These calculated values have been blurred a little, so none is exact

Task: estimate the approximate HSE06 result for an O_i interstitial beside zirconium on the indium site in bixbyite In2O3.
Answer: complex binding energy, Zr_In(+1) + O_i(+1) → Zr_In–O_i(+2) 0.37 eV

Task: estimate the approximate HSE06 result for a C vacancy beside Ti replacing a Si atom in 4H-SiC [P63mc].
Answer: binding energy (positive if they attract) (Fermi level at the conduction band's bottom) 2.89 eV

Task: estimate the approximate HSE06 result for germanium substituting for gallium next to a vacancy on the gallium site in wurtzite GaN [P63mc].
Answer: pair binding energy at total charge -2 1.62 eV

Q: What does approximate HSE06 give for La occupying one Zr site adjacent to the Y-on-Zr substitution in monoclinic ZrO2 (remark: the host may rearrange around La_Zr–Y_Zr(+1); the host may rearrange around La_Zr(+1))?
A: The complex binding energy, La_Zr(+1) + Y_Zr(0) → La_Zr–Y_Zr(+1) is 1.28 eV.

Q: What does approximate HSE06 give for the Sb-on-Si substitution adjacent to Sb at a site normally held by Si in SiGe, ordered as zinc blende (the real alloy is random)?
A: The binding energy (positive if they attract) (between neutral defects) is 0.44 eV.

Task: estimate the approximate HSE06 result for Al on Si's site next to F on O's site in α-quartz SiO2 [P3221].
Answer: binding energy (positive if they attract) (Al_Si(0) + F_O(+1) → Al_Si–F_O(+1)) 0.65 eV

Task: estimate the approximate HSE06 result for a nearest-neighbor pair of a H atom at an interstitial site and a vacant O site in polar orthorhombic HfO2.
Answer: binding energy of the pair in charge state -3 0.6 eV